{"formula": "amorphous Ti0.7Hf0.3O1.71N0.19 on SiGe", "xc": "ML-r2SCAN with hybrid band edges", "remark": "a learned potential made the glass; this method failed a lab check", "electron barrier [eV]": 0.55}
{"formula": "amorphous Ti0.6Hf0.4O2 on InGaP2", "xc": "ML-r2SCAN with hybrid band edges", "remark": "a learned potential made the glass; this method failed a lab check", "electron barrier [eV]": 0.94}